Surrogate-model predictions

ML-estimated r2SCAN+rVV10 gives a cubic Cu(110)/cubic HfB12(110) stack a work of separation of 3.99 J/m². ML-estimated r2SCAN+rVV10 gives a cubic VIr3(110)/GaSe(0001) [P63/mmc] stack (remark: this method failed a lab check: work of separation) a work of separation of 1.32 J/m². ML-estimated r2SCAN+rVV10 predicts that Ce(111) on HfN(110) (rock salt structure) (remark: this method has passed no lab check, and failed one on pairs that react) has a work of separation of 3.53 J/m². ML-estimated r2SCAN+rVV10 gives a tetragonal Nb4N5(100)/monoclinic Ni5Ge3(100) stack a work of separation of 2.58 J/m². ML-estimated r2SCAN+rVV10 gives a tetragonal WB(001)/rhombohedral NaInSe2(11-20) stack (remark: this method failed a lab check: work of separation) a work of separation of 1.3 J/m². ML-estimated r2SCAN+rVV10 predicts that Pnma CoB(210) on Fm-3m Au(110) has a work of separation of 2.7 J/m². ML-estimated r2SCAN+rVV10 predicts that Pm-3m TbMg(110) on I4/mmm Gd2BiO2(001) has a work of separation of 2.02 J/m². ML-estimated r2SCAN+rVV10 gives a cubic YPt3(100)/rhombohedral KLaO2(10-14) stack (remark: this method failed a lab check: work of separation) a work of separation of 1.11 J/m².